β-Al1.5In0.25Ga0.25O3/β-Al0.75In0.5Ga0.75O3 heterostructure, (010) orientation, at the in-plane lattice constant of β-Al0.75Ga1.25O3; an ML model of a dielectric-dependent hybrid with spin–orbit coupling (remark: this method failed a lab check); electron barrier from the first layer into the second: -1.10 eV
β-Ga2O3/β-Al1.25In0.5Ga0.25O3 heterostructure, (010) orientation, at the in-plane lattice constant of β-Al0.75In0.5Ga0.75O3; an ML model of a dielectric-dependent hybrid with spin–orbit coupling (remark: this method failed a lab check); electron barrier from the first layer into the second: 0.46 eV
NaTaO3/K0.5Na0.5TaO3 on SrTiO3(001); an ML model of a dielectric-dependent hybrid with spin–orbit coupling (remark: this method failed a lab check); electron barrier from the first layer into the second: -0.30 eV
YLuO3/KTa0.25Nb0.75O3 heterostructure, (001) orientation, at the in-plane lattice constant of PbHf0.75Ti0.25O3; an ML model of a dielectric-dependent hybrid with spin–orbit coupling (remark: this method failed a lab check); electron barrier from the first layer into the second: -3.56 eV
β-Ga2O3/β-(Al0.75Ga0.25)2O3 heterostructure, (001) orientation, at the in-plane lattice constant of β-AlGaO3; an ML model of a dielectric-dependent hybrid with spin–orbit coupling (remark: this method failed a lab check); electron barrier from the first layer into the second: 1.40 eV
LaAlO3/SrGeO3 heterostructure, (001) orientation, at the in-plane lattice constant of SrGeO3; an ML model of a dielectric-dependent hybrid with spin–orbit coupling (remark: this method failed a lab check); electron barrier from the first layer into the second: -3.09 eV
Sr0.5Pb0.5ZrO3/SrHfO3 heterostructure, (001) orientation, at the in-plane lattice constant of SrZr0.5Ti0.5O3; an ML model of a dielectric-dependent hybrid with spin–orbit coupling (remark: this method failed a lab check); electron barrier from the first layer into the second: 0.91 eV
β-(Al0.25Ga0.75)2O3/β-Al0.5In0.5GaO3 heterostructure, (−201) orientation, at the in-plane lattice constant of β-AlGaO3; an ML model of a dielectric-dependent hybrid with spin–orbit coupling (remark: this method failed a lab check); electron barrier from the first layer into the second: -0.37 eV